Neural-network predictions for real and hypothetical materials (not simulated directly):

| compound | space group | method | ΔH_f [eV/atom] |
|---|---|---|---|
| Ga3 Ge4 Ir3 | Im-3m | ML-r2SCAN meta-GGA | -0.32 |
| C₂H₁₄Ni₂N₂O₁₀Se₂ | P1 | ML-r²SCAN+U+rVV10 | -0.81 |
| Cl8 Cs1 Pb2 Pt1 | P-1 | ML-r²SCAN+U+rVV10 | -1.28 |
| Bi1 F16 Na1 Nb4 O4 | C2 | ML-r2SCAN meta-GGA | -3.18 |
| Ge4 Mn1 Ru1 | I4/mcm | ML-r2SCAN meta-GGA | -0.06 |
| As2 O1 Sr2 Y2 | I4/mmm | ML-r2SCAN meta-GGA | -1.83 |
| Ni4Br9Cl3 | P-421m | ML-r²SCAN+U+rVV10 | -0.44 |
| Cu2 Ti3 W5 | P4/nmm | ML-r2SCAN meta-GGA | -0.05 |